These calculated values have been blurred a little, so none is exact.

The approximate HSE prediction for the binding energy of the complex (neutral defects, energy cost of separating the pair) of the Cu–C complex (Cu_i–C_Si) in Si (remark: C_Si–Cu_i(0) is lower with its parts further apart) is -0.18 eV.
The approximate HSE functional places the binding energy of the complex (neutral defects, energy cost of separating the pair) for N on P's site next to Si on Ga's site in zinc-blende GaP (F-43m) at 0.91 eV.
Approximate HSE puts the binding energy of the complex (neutral defects, energy cost of separating the pair) for the Cd–Cd complex (CdGa–CdGa) in GaP at 0.37 eV.
The approximate HSE data give the binding energy of the complex (neutral defects, energy cost of separating the pair) for the P–C complex (PSi–CSi) in beta-N4Si3 as about 1.8 eV.
The approximate HSE number for the binding energy of the complex (neutral defects, energy cost of separating the pair) of the Cl–As complex (ClTe–AsTe) in CdTe is about 1.44 eV.
For Ga on Si's site next to Sb on Si's site in diamond cubic Si (Fd-3m), the binding energy of the complex (neutral defects, energy cost of separating the pair) expected from approximate HSE is about 1.58 eV.
The value we adopt for the approximate HSE binding energy of the complex (neutral defects, energy cost of separating the pair) of the Zn–Hf complex (ZnIn–HfIn) in bixbyite In2O3 is about 2.38 eV.
Result for As on N's site next to C on N's site in wurtzite GaN (P63mc), approximate HSE level, binding energy of the complex (neutral defects, energy cost of separating the pair): 0.92 eV.
Using approximate HSE, we find that the binding energy of the complex (neutral defects, energy cost of separating the pair) for the H–In complex (H_i–In_Zn) in OZn is -0.78 eV.
For a system consisting of Lu on Hf's site next to Sr on Hf's site in monoclinic HfO2 (P21/c) (remark: the host may rearrange around Lu_Hf–Sr_Hf(0); the host may rearrange around Sr_Hf(0)), the approximate HSE binding energy of the complex (neutral defects, energy cost of separating the pair) is 0.86 eV.
Approximate HSE predicts the binding energy of the complex (neutral defects, energy cost of separating the pair) for the vacancy–Ga complex (VAs–GaAs) in AsGa (remark: Ga_As–v_As can rearrange into a lower defect; v_As can rearrange into a lower defect) to be 0.80 eV.
Next is the Bi–B complex (BiGe–BGe) in Ge, where approximate HSE puts the binding energy of the complex (neutral defects, energy cost of separating the pair) at 1.30 eV.
